Ca3Zn3Sb4 (I-43d), Ca on Sb's site
functional: ML-DFT-HSE06
remark: further charges may be stable
transition level above valence band (+1/0): 0.34 eV

CrCO3 (R-3c), As on Cr's site
functional: ML-DFT-HSE06
remark: further charges may be stable
transition level above valence band (+1/0): 1.60 eV

tetragonal Al2 Mo1 O6 (P42/mnm), H_i center
functional: ML-DD-RSH-CAM
remark: further charges may be stable
transition level above valence band (+1/0): 2.19 eV

tetragonal Al1 Au2 B1 S4 (I-4), Rh_Au center
functional: ML-DFT-HSE06
remark: further charges may be stable
transition level above valence band (+1/0): 0.48 eV

monoclinic ordered CdGeAs1.5P0.5 (C2), Cu_i center
functional: ML-r²SCAN+rVV10 with HSE06 band edges
remark: further charges may be stable
transition level above valence band (+1/0): 0.76 eV

monoclinic Mg5 O6 Zn1 (C2/m), Al_Mg center
functional: ML-DD-RSH-CAM
remark: further charges may be stable
transition level above valence band (+1/0): 7.42 eV

rhombohedral Rb1 S2 Y1 (R-3m), O_S center
functional: ML-DFT-HSE06
remark: further charges may be stable
transition level above valence band (+1/0): 0.14 eV

Be3Zn8Ge3S14 (P21/c), interstitial S
functional: ML-DFT-HSE06
remark: further charges may be stable
transition level above valence band (+1/0): 0.37 eV